Surrogate-model predictions

1. NiMnSb(100)/ZrPtGe(001) interface: ML-predicted r2SCAN+rVV10 work of separation 3.41 J/m²
2. YIr$_2$(100)/YScO$_3$(100) interface: ML-predicted r2SCAN+rVV10 (remark: this method failed a lab check: work of separation) work of separation 1.82 J/m²